compound	space group	functional	ionization energy [eV]
(100) orthorhombic K-Ga-Bi compound K3GaBi2 surface	#72	ML-r2SCAN+rVV10	2.52